A fitted model's guesses (not calculations).

Calculations on triclinic CuMgP2O7(10-1) (space group P-1, triclinic) (from the bulk band edges) with ML-DFT (r2SCAN) yield an ionization potential (IP) of 7.00 eV.

Calculations on the Dy0.8Si0.2O1.6/GaN interface with ML-r²SCAN with hybrid band edges (remark: a learned potential made the glass; this method failed a lab check; 4f levels left out) yield a conduction band offset (CBO, Dy0.8Si0.2O1.6 minus GaN) of 1.95 eV.

Calculations on cubic SiC2N4(110) on top of tetragonal ThOTe(001) with ML-r²SCAN+rVV10 with HSE06 band edges yield a valence band step from ThOTe to SiC2N4 of -2.14 eV.

Calculations on tetragonal Ti2V4InIr2W6(130) (space group P4/m, tetragonal) with ML-r²SCAN+D3 yield a specific surface energy of 2.96 J/m^2.

Calculations on orthorhombic BaYAg2 (space group Amm2, orthorhombic) with ML-DFT (r2SCAN) yield a predicted band gap Eg of 0.00 eV.

Calculations on monoclinic Hf2Ru3Ga2(10-1) (space group C2/m, monoclinic) with ML-DFT (r2SCAN) yield a WF of 4.09 eV.

Calculations on amorphous Ge50As20Se30 with ML-r²SCAN+rVV10 (remark: a learned potential made the glass) yield a material density of 4.90 g/cm3.

With ML-DFT (r2SCAN), we obtain for monoclinic Ca2Al4V3Sn3Pt6Rh2 (space group Cm, monoclinic) a compression modulus of 129 GPa.

With ML-r²SCAN+rVV10, we obtain for orthorhombic Pd3Pt2Au3(011) (space group Immm, orthorhombic) a WF of 5.27 eV.

With ML-DFT (r2SCAN), we obtain for the HfO2/crystalline Pt3Ru interface, interfacial oxygen 7 nm⁻² (remark: a learned potential made the glass) an ideal work of separation with unrelaxed surfaces of 1.86 J/m^2.

Calculations on monoclinic Bi2MnAlO6 (space group P2_1/c, monoclinic) with ML-hybrid DFT (HSE06) yield a predicted band gap Eg of 2.22 eV.

With ML-DFT (r2SCAN), we obtain for RbCsH2Cl4 (space group I422) a hole eff. mass of 3.5 mₑ.

With ML-DFT (r2SCAN), we obtain for YCu4Au3O12 (space group Im-3) a conduction-band effective mass of 1.95 mₑ.

Calculations on hexagonal Lu2NiLa3 (space group P6_3/mmc, hexagonal) with ML-DFT (r2SCAN) yield a compression modulus of 36.9 GPa.

With ML-DFT (r2SCAN), we obtain for tetragonal KNaLaYSb2 (space group P-4m2, tetragonal) a room-temperature resistivity of 70 μΩ cm.

Calculations on tetragonal HfNi6Ge (space group P4/mmm, tetragonal) with ML-DFT (r2SCAN) yield a modulus of rigidity (G) of 93 GPa.